Output of a DFT surrogate for known or invented materials (not first-principles results).

[ML-r2SCAN meta-GGA] Gd2O5Pd in P21/c, neutral palladium vacancy, Pd-rich growth conditions: change in total magnetization = 1.0 Bohr magnetons
[ML-r²SCAN+U] Ca2HfO4 in Pmc21, neutral hafnium vacancy, Hf-rich growth conditions: change in total magnetization = 0.9 Bohr magnetons
[ML-r2SCAN meta-GGA] Hf9In10Rh2Th2 in P-62m, neutral hafnium vacancy, Hf-rich growth conditions: change in total magnetization = 0.0 Bohr magnetons
[ML-r2SCAN meta-GGA] YAgSe2 in P21/c, neutral Se vacancy, Se-rich: change in total magnetization = 0.0 Bohr magnetons
[ML-r2SCAN meta-GGA] BaAg4Sb2 in R-3m, neutral Ag vacancy, Ag-rich: change in total magnetization = 0.0 Bohr magnetons
[ML-r2SCAN meta-GGA] Co2S in P63/mmc, neutral sulfur vacancy, S-rich growth conditions: change in total magnetization = 0.9 Bohr magnetons
[ML-r2SCAN meta-GGA] LaTi2Ga20 in Fd-3m, neutral La vacancy, La-rich: change in total magnetization = 0.0 Bohr magnetons
[ML-r2SCAN meta-GGA] BCoNb in Pnma, neutral boron vacancy, B-rich growth conditions: change in total magnetization = 0.0 Bohr magnetons